Estimates only: a machine-learned model predicted what each named method would give, and no value below is a calculation or measurement. Some random noise has been added.

If you need the energy of segregation (dopant at the optimal interface site minus dopant in the semiconductor) for the a-AlLaO3/Ge(001) interface with interstitial Co (remark: an idealized interface; a learned potential made the glass), ML-r2SCAN gives -0.96 eV.
System: P occupying one Ge site at an interface site in the Sr5Ge3 (relaxed from COD 8101451)/Ge(110) stack (remark: an idealized interface); functional: ML-r2SCAN; segregation energy (dopant energy at the best interface site minus that inside the semiconductor): -1.3 eV.
For reference, the ML-r2SCAN bulk-to-interface segregation energy for Se on a host lattice site sitting between the Os film and the Ge(110) surface (remark: an idealized interface) is about -2.1 eV.
The predicted interface segregation energy (lowest-energy interface site minus semiconductor bulk site) for substitutional S on the Si site at the boundary between Si(001) and a film of CuTe (remark: an idealized interface), using ML-r2SCAN, is -1.1 eV.
The energy of segregation (dopant at the optimal interface site minus dopant in the semiconductor) obtained with ML-r2SCAN for the Li_i defect at the SiGe(110) face beneath a layer of ZrGe2 (remark: an idealized interface) is about -0.9 eV.
With ML-r2SCAN, the interfacial dopant segregation energy for Bi on the Si sublattice at the plane of contact between Rh (fcc) and Si(001) (remark: an idealized interface) is about -0.57 eV.
For the interfacial segregation energy (energy at the preferred interface site, taking the semiconductor interior as zero) for interstitial S at the interface of Si(001) with an overlayer of LaGe (remark: an idealized interface), the ML-r2SCAN value is -4.1 eV.
